Please note that all values here are machine-learned estimates of the indicated method's results, not actual calculations or measurements. Some random noise has been added.

Based on estimated HSE06, the E$_{bind}$ for neutral pair from neutral constituents (positive = bound) for the complex formed by an interstitial Mn atom and an interstitial vanadium atom in CuAu-I ordered In$_{0.5}$Ga$_{0.5}$As (ordered arrangement of the alloy atoms) is estimated at 3.12 eV.
Based on estimated HSE06, the E<sub>bind</sub> for neutral defects (positive = bound) for a substitutional Li impurity at the Ga site complexed with a substitutional Ag impurity at the Ga site in beta-Ga<sub>2</sub>O<sub>3</sub> is estimated at about 1.45 eV.
Checked the estimated HSE06 binding energy Eb for neutral defects (positive means attraction) for a vacancy–H defect pair (V_Sn–H_O) in rutile SnO₂ (No. 136) and got about 3.77 eV.
We consider As on La's site next to S on O's site in hexagonal La2O3 (P-3m1), for which the estimated HSE06 complex binding energy (neutral pair from neutral constituents, energy cost of separating the pair) is about 0.0 eV.
Property: binding energy (neutral defects, positive if bound); system: a pair made of a barium dopant on a tin site and a vanadium dopant on a tin site in α-SnO; estimated HSE06 value: 1.1 eV.
This section concerns the Liᵢ-N_O associate in ceria (CeO₂) (#225), whose binding energy (positive if they attract) (between neutral defects) in estimated HSE06 is 2.6 eV.
Question: For a nearest-neighbor Niᵢ–Cu(W) pair in 2H-tungsten diselenide, what is the pairing energy for neutral defects (energy cost of separating the pair) in estimated HSE06? Answer: 1.96 eV.
For a system consisting of Ge-site Pd adjacent to a vacant O site in rutile germanium dioxide, the estimated HSE06 binding energy E$_{b}$ (positive if bound) for neutral pair from neutral constituents is 2.4 eV.
[estimated HSE06] The pairing energy (neutral pair from neutral constituents, positive = bound) for a Te_As-Va_As pair in cubic BAs (#216) is 0.87 eV.
Within the estimated HSE06 approximation, the neutral complex binding energy for the Sc adatom and In occupying one Te site on neighbouring sites in single-layer MoTe2 takes the value about 1.6 eV.
For reference, the estimated HSE06 binding energy of the complex (energy cost of separating the pair) for neutral defects for La on Zr's site next to Te on O's site in monoclinic ZrO2 (P21/c) is 1.19 eV.
For interstitial H paired with interstitial O in C-type Sc2O3, estimated HSE06 gives the binding energy (positive if they attract) (between neutral defects) as 3.74 eV.
The binding energy for neutral defects (energy cost of separating the pair) for the (C_O + Nb_Al) complex in alpha-Al2O3 (R-3c), according to estimated HSE06, is 6.50 eV.
